Learned estimates of DFT results:

[an ML model of a dielectric-dependent hybrid+SOC] interface of SrₓPb₁₋ₓTiO₃ (x = 0.5) with SrGeO₃ grown on SrTiO₃(001) (remark: this method failed a lab check): barrier height for electrons going from Sr₀.₅Pb₀.₅TiO₃ to SrGeO₃ = -1.41 eV
[an ML model of a dielectric-dependent hybrid+SOC] interface of NaTaₓSb₁₋ₓO₃ (x = 0.25) with BiAlO₃ grown on KTa₀.₅Nb₀.₅O₃(001) (remark: this method failed a lab check): barrier height for electrons going from NaTa₀.₂₅Sb₀.₇₅O₃ to BiAlO₃ = 0.02 eV
[an ML model of a dielectric-dependent hybrid+SOC] interface of SrₓCa₁₋ₓSnO₃ (x = 0.5) with BaₓPb₁₋ₓHfO₃ (x = 0.5) grown on Sr₀.₅Pb₀.₅SnO₃(001) (remark: this method failed a lab check): barrier height for electrons going from Sr₀.₅Ca₀.₅SnO₃ to Ba₀.₅Pb₀.₅HfO₃ = 0.89 eV
[an ML model of a dielectric-dependent hybrid+SOC] interface of β-Al₁.₂₅In₀.₅Ga₀.₂₅O₃ with β-AlₓIn₁₋ₓGaO₃ (x = 0.75) grown on β-Ga₂O₃(010) (remark: this method failed a lab check): barrier height for electrons going from β-Al₁.₂₅In₀.₅Ga₀.₂₅O₃ to β-Al₀.₇₅In₀.₂₅GaO₃ = 0.12 eV
[an ML model of a dielectric-dependent hybrid+SOC] interface of β-Ga₂O₃ with β-(AlₓIn₁₋ₓ)₂O₃ (x = 0.75) grown on β-Al₀.₂₅Ga₁.₇₅O₃(−201) (remark: this method failed a lab check): barrier height for electrons going from β-Ga₂O₃ to β-Al₁.₅In₀.₅O₃ = 0.98 eV
[an ML model of a dielectric-dependent hybrid+SOC] interface of YAlO₃ with NaSbO₃ grown on LaScO₃(001) (remark: this method failed a lab check): barrier height for electrons going from YAlO₃ to NaSbO₃ = -4.04 eV
[an ML model of a dielectric-dependent hybrid+SOC] interface of β-AlGaO₃ with β-Al₀.₅In₀.₂₅Ga₁.₂₅O₃ grown on β-Al₀.₂₅In₀.₅Ga₁.₂₅O₃(−201) (remark: this method failed a lab check): barrier height for electrons going from β-AlGaO₃ to β-Al₀.₅In₀.₂₅Ga₁.₂₅O₃ = -0.45 eV
[an ML model of a dielectric-dependent hybrid+SOC] interface of SrₓPb₁₋ₓZrO₃ (x = 0.5) with BaZrO₃ grown on KNbO₃(001) (remark: this method failed a lab check): barrier height for electrons going from Sr₀.₅Pb₀.₅ZrO₃ to BaZrO₃ = -0.16 eV
[an ML model of a dielectric-dependent hybrid+SOC] interface of LaₓY₁₋ₓScO₃ (x = 0.5) with BaTiO₃ grown on NaTaO₃(001) (remark: this method failed a lab check): barrier height for electrons going from La₀.₅Y₀.₅ScO₃ to BaTiO₃ = -3.00 eV
[an ML model of a dielectric-dependent hybrid+SOC] interface of PbHfₓGe₁₋ₓO₃ (x = 0.5) with K₀.₅Ag₀.₅Ta₀.₅Nb₀.₅O₃ grown on LSAT(001) (remark: this method failed a lab check): barrier height for electrons going from PbHf₀.₅Ge₀.₅O₃ to K₀.₅Ag₀.₅Ta₀.₅Nb₀.₅O₃ = -0.71 eV
[an ML model of a dielectric-dependent hybrid+SOC] interface of LaAlₓIn₁₋ₓO₃ (x = 0.75) with PbZrₓGe₁₋ₓO₃ (x = 0.25) grown on SrTiO₃(001) (remark: this method failed a lab check): barrier height for electrons going from LaAl₀.₇₅In₀.₂₅O₃ to PbZr₀.₂₅Ge₀.₇₅O₃ = -2.26 eV
[an ML model of a dielectric-dependent hybrid+SOC] SrSnO3/BaZr0.75Ti0.25O3 on SrTiO3(001) (remark: this method failed a lab check): barrier height for electrons going from SrSnO₃ to BaZr₀.₇₅Ti₀.₂₅O₃ = 0.21 eV
[an ML model of a dielectric-dependent hybrid+SOC] interface of BaTiO₃ with LaAlO₃ grown on GdScO₃(001) (remark: this method failed a lab check): barrier height for electrons going from BaTiO₃ to LaAlO₃ = 1.96 eV
[an ML model of a dielectric-dependent hybrid+SOC] interface of PbHfₓGe₁₋ₓO₃ (x = 0.5) with SrZrO₃ grown on LaScO₃(001) (remark: this method failed a lab check): barrier height for electrons going from PbHf₀.₅Ge₀.₅O₃ to SrZrO₃ = 1.47 eV
[an ML model of a dielectric-dependent hybrid+SOC] interface of AgNbO₃ with SrZrO₃ grown on KTaO₃(001) (remark: this method failed a lab check): barrier height for electrons going from AgNbO₃ to SrZrO₃ = 2.43 eV
[an ML model of a dielectric-dependent hybrid+SOC] interface of AgTaₓNb₁₋ₓO₃ (x = 0.75) with PbSnO₃ grown on KNbO₃(001) (remark: this method failed a lab check): barrier height for electrons going from AgTa₀.₇₅Nb₀.₂₅O₃ to PbSnO₃ = 0.16 eV
[an ML model of a dielectric-dependent hybrid+SOC] interface of BaTiₓGe₁₋ₓO₃ (x = 0.75) with KTaO₃ grown on Sr₀.₅Pb₀.₅SnO₃(001) (remark: this method failed a lab check): barrier height for electrons going from BaTi₀.₇₅Ge₀.₂₅O₃ to KTaO₃ = 0.22 eV
[an ML model of a dielectric-dependent hybrid+SOC] interface of LaLuₓY₁₋ₓO₃ (x = 0.75) with Ba₀.₅Sr₀.₅Hf₀.₅Ge₀.₅O₃ grown on BaSnO₃(001) (remark: this method failed a lab check): barrier height for electrons going from LaLu₀.₇₅Y₀.₂₅O₃ to Ba₀.₅Sr₀.₅Hf₀.₅Ge₀.₅O₃ = -0.84 eV
[an ML model of a dielectric-dependent hybrid+SOC] interface of β-AlGaO₃ with β-(AlₓGa₁₋ₓ)₂O₃ (x = 0.375) grown on β-Al₀.₅Ga₁.₅O₃(−201) (remark: this method failed a lab check): barrier height for electrons going from β-AlGaO₃ to β-Al₀.₇₅Ga₁.₂₅O₃ = -0.26 eV
[an ML model of a dielectric-dependent hybrid+SOC] NaTa0.75Nb0.25O3/AgTaO3 on SrTiO3(001) (remark: this method failed a lab check): barrier height for electrons going from NaTa₀.₇₅Nb₀.₂₅O₃ to AgTaO₃ = 0.01 eV
[an ML model of a dielectric-dependent hybrid+SOC] interface of YₓBi₁₋ₓInO₃ (x = 0.5) with YGaO₃ grown on BaSn₀.₇₅Ge₀.₂₅O₃(001) (remark: this method failed a lab check): barrier height for electrons going from Y₀.₅Bi₀.₅InO₃ to YGaO₃ = 0.39 eV
[an ML model of a dielectric-dependent hybrid+SOC] interface of BaSnₓTi₁₋ₓO₃ (x = 0.5) with SrZrO₃ grown on PrScO₃(001) (remark: this method failed a lab check): barrier height for electrons going from BaSn₀.₅Ti₀.₅O₃ to SrZrO₃ = 0.86 eV
[an ML model of a dielectric-dependent hybrid+SOC] interface of β-Ga₂O₃ with β-Al₀.₇₅In₀.₅Ga₀.₇₅O₃ grown on β-Al₁.₂₅Ga₀.₇₅O₃(010) (remark: this method failed a lab check): barrier height for electrons going from β-Ga₂O₃ to β-Al₀.₇₅In₀.₅Ga₀.₇₅O₃ = -0.14 eV
[an ML model of a dielectric-dependent hybrid+SOC] interface of PbHfₓTi₁₋ₓO₃ (x = 0.25) with LaₓBi₁₋ₓScO₃ (x = 0.5) grown on BaTiO₃(001) (remark: this method failed a lab check): barrier height for electrons going from PbHf₀.₂₅Ti₀.₇₅O₃ to La₀.₅Bi₀.₅ScO₃ = 1.18 eV
[an ML model of a dielectric-dependent hybrid+SOC] interface of β-Al₀.₂₅In₀.₅Ga₁.₂₅O₃ with β-Al₁.₂₅In₀.₂₅Ga₀.₅O₃ grown on β-Al₁.₅Ga₀.₅O₃(001) (remark: this method failed a lab check): barrier height for electrons going from β-Al₀.₂₅In₀.₅Ga₁.₂₅O₃ to β-Al₁.₂₅In₀.₂₅Ga₀.₅O₃ = 0.99 eV
[an ML model of a dielectric-dependent hybrid+SOC] interface of KNbO₃ with NaTaO₃ grown on KTa₀.₅Nb₀.₅O₃(001) (remark: this method failed a lab check): barrier height for electrons going from KNbO₃ to NaTaO₃ = 0.98 eV
[an ML model of a dielectric-dependent hybrid+SOC] Ba0.5Pb0.5Sn0.5Ti0.5O3/LaAl0.5Sc0.5O3 on Sr0.5Pb0.5Hf0.25Ti0.75O3(001) (remark: this method failed a lab check): barrier height for electrons going from Ba₀.₅Pb₀.₅Sn₀.₅Ti₀.₅O₃ to LaAl₀.₅Sc₀.₅O₃ = 2.00 eV
[an ML model of a dielectric-dependent hybrid+SOC] interface of SrSnₓTi₁₋ₓO₃ (x = 0.25) with KₓNa₁₋ₓTaO₃ (x = 0.5) grown on SrTiO₃(001) (remark: this method failed a lab check): barrier height for electrons going from SrSn₀.₂₅Ti₀.₇₅O₃ to K₀.₅Na₀.₅TaO₃ = 0.01 eV
[an ML model of a dielectric-dependent hybrid+SOC] interface of PbZrO₃ with PbZrₓTi₁₋ₓO₃ (x = 0.75) grown on PbZr₀.₇₅Ti₀.₂₅O₃(001) (remark: this method failed a lab check): barrier height for electrons going from PbZrO₃ to PbZr₀.₇₅Ti₀.₂₅O₃ = -0.20 eV
[an ML model of a dielectric-dependent hybrid+SOC] interface of SrZrₓTi₁₋ₓO₃ (x = 0.5) with NaSbO₃ grown on LSAT(001) (remark: this method failed a lab check): barrier height for electrons going from SrZr₀.₅Ti₀.₅O₃ to NaSbO₃ = -1.91 eV
[an ML model of a dielectric-dependent hybrid+SOC] interface of β-Al₀.₇₅In₀.₅Ga₀.₇₅O₃ with β-(InₓGa₁₋ₓ)₂O₃ (x = 0.25) grown on β-Ga₂O₃(001) (remark: this method failed a lab check): barrier height for electrons going from β-Al₀.₇₅In₀.₅Ga₀.₇₅O₃ to β-In₀.₅Ga₁.₅O₃ = -0.37 eV
[an ML model of a dielectric-dependent hybrid+SOC] interface of La₀.₅Bi₀.₅Sc₀.₅In₀.₅O₃ with LaAlₓY₁₋ₓO₃ (x = 0.25) grown on SrTiO₃(001) (remark: this method failed a lab check): barrier height for electrons going from La₀.₅Bi₀.₅Sc₀.₅In₀.₅O₃ to LaAl₀.₂₅Y₀.₇₅O₃ = 2.00 eV